crystal	theory	remark	result
cubic BAs(110)/tetragonal BaS3(001) heterostructure	ML-r2SCAN+rVV10 with HSE06 band edges	-	VBM of BAs relative to BaS3 1.18 eV
cubic GaN(111)B/rhombohedral RbLuO2(0001) heterostructure	ML-r2SCAN+rVV10 with HSE06 band edges	-	VBM of GaN relative to RbLuO2 0.13 eV
orthorhombic PbO(100)/cubic ZnSe(110) heterostructure	ML-r2SCAN+rVV10 with HSE06 band edges	-	VBM of PbO relative to ZnSe 0.63 eV
cubic perovskite KMgH3(110)/cubic Li2S(110) heterostructure	ML-r2SCAN+rVV10 with HSE06 band edges	-	VBM of KMgH3 relative to Li2S -0.16 eV
tetragonal Cu2HgGeS4(001)/trigonal Te(10-10) heterostructure	ML-r2SCAN+rVV10 with HSE06 band edges	-	VBM of Cu2HgGeS4 relative to Te -0.46 eV
monoclinic HfO2(11-1)/hexagonal Ba4Ta2O9(10-10) heterostructure	ML-r2SCAN+rVV10 with HSE06 band edges	-	VBM of HfO2 relative to Ba4Ta2O9 -1.23 eV
tetragonal AgTaF6(001)/hexagonal MoTe2(0001) heterostructure	ML-r2SCAN+rVV10 with HSE06 band edges	-	VBM of AgTaF6 relative to MoTe2 -2.36 eV
tetragonal AgInS2(110)/orthorhombic NdRhO3(100) heterostructure	ML-r2SCAN+rVV10 with HSE06 band edges	4f levels left out	VBM of AgInS2 relative to NdRhO3 -0.03 eV
trigonal ZrS2(0001)/rhombohedral B6As(0001) heterostructure, lattice match 4	ML-r2SCAN+rVV10 with HSE06 band edges	-	VBM of ZrS2 relative to B6As 1.30 eV
Fdd2 Ag2O3(010) on R-3c InF3(01-12)	ML-r2SCAN+rVV10 with HSE06 band edges	-	VBM of Ag2O3 relative to InF3 2.69 eV
monoclinic As2Se3(010)/cubic GaAs(110) heterostructure	ML-r2SCAN+rVV10 with HSE06 band edges	-	VBM of As2Se3 relative to GaAs -0.75 eV
P-62m SrP(10-10) on R-3m Cs2O(0001), fit 2	ML-r2SCAN+rVV10 with HSE06 band edges	-	VBM of SrP relative to Cs2O 0.17 eV
F-43m GaAs(110) on R-3 ZnGeO3(0001)	ML-r2SCAN+rVV10 with HSE06 band edges	-	VBM of GaAs relative to ZnGeO3 2.60 eV
cubic ThO2(110)/trigonal SiO2(10-10) heterostructure	ML-r2SCAN+rVV10 with HSE06 band edges	-	VBM of ThO2 relative to SiO2 0.59 eV
Fm-3m BaF2(110) on I4/mmm Sr2ZnN2(001)	ML-r2SCAN+rVV10 with HSE06 band edges	-	VBM of BaF2 relative to Sr2ZnN2 -6.27 eV
cubic KMgF3(100)/L-Mg2NF(001) heterostructure	ML-r2SCAN+rVV10 with HSE06 band edges	-	VBM of KMgF3 relative to Mg2NF -4.72 eV
tetragonal BiOBr(001)/tetragonal CuGaSe2(110) heterostructure	ML-r2SCAN+rVV10 with HSE06 band edges	-	VBM of BiOBr relative to CuGaSe2 -2.29 eV
F-43m BN(100) on Cm ScAl3N4(010) [wurtzite (11-20)]	ML-r2SCAN+rVV10 with HSE06 band edges	-	VBM of BN relative to ScAl3N4 0.81 eV
orthorhombic BaI2(100)/trigonal SiO2(10-10) heterostructure	ML-r2SCAN+rVV10 with HSE06 band edges	-	VBM of BaI2 relative to SiO2 3.02 eV
monoclinic HfS3(001)/orthorhombic Si2CN4(100) heterostructure	ML-r2SCAN+rVV10 with HSE06 band edges	-	VBM of HfS3 relative to Si2CN4 0.39 eV
tetragonal AlInP2(100) [zincblende (110)]/cubic CdSe(110) heterostructure	ML-r2SCAN+rVV10 with HSE06 band edges	-	VBM of AlInP2 relative to CdSe 0.43 eV
R-3 Ba2BiSbO6(01-12) on Fd-3m Ge(110), fit 2	ML-r2SCAN+rVV10 with HSE06 band edges	-	VBM of Ba2BiSbO6 relative to Ge -1.46 eV
4H SiC(11-20) on Fm-3m LiBr(110), fit 2	ML-r2SCAN+rVV10 with HSE06 band edges	-	VBM of SiC relative to LiBr 1.66 eV
trigonal GaAsO4(0001)/β-BaCu4S3(011) heterostructure	ML-r2SCAN+rVV10 with HSE06 band edges	-	VBM of GaAsO4 relative to BaCu4S3 -3.87 eV
cubic ZnSe(111)A/orthorhombic CsS(010) heterostructure	ML-r2SCAN+rVV10 with HSE06 band edges	-	VBM of ZnSe relative to CsS -0.30 eV
R-3m MgB9N(0001) on R-3 Y6WO12(10-11)	ML-r2SCAN+rVV10 with HSE06 band edges	-	VBM of MgB9N relative to Y6WO12 2.80 eV
cubic GaP(111)A/trigonal MgBr2(0001) heterostructure	ML-r2SCAN+rVV10 with HSE06 band edges	-	VBM of GaP relative to MgBr2 3.36 eV
P-3m1 La2O2S(0001) on F-43m InP(110)	ML-r2SCAN+rVV10 with HSE06 band edges	-	VBM of La2O2S relative to InP -1.34 eV
P-3m1 SrMg2Sb2(0001) on Fm-3m HgF2(110)	ML-r2SCAN+rVV10 with HSE06 band edges	-	VBM of SrMg2Sb2 relative to HgF2 2.55 eV
orthorhombic InI(010)/trigonal CaMg2Sb2(0001) heterostructure	ML-r2SCAN+rVV10 with HSE06 band edges	-	VBM of InI relative to CaMg2Sb2 -0.72 eV
cubic ZnS(110)/Bi2Si2O7(110) (Fd-3m) heterostructure	ML-r2SCAN+rVV10 with HSE06 band edges	-	VBM of ZnS relative to Bi2Si2O7 1.08 eV
Fm-3m CaF2(111) on R-3m CsICl2(12-32)	ML-r2SCAN+rVV10 with HSE06 band edges	-	VBM of CaF2 relative to CsICl2 -2.99 eV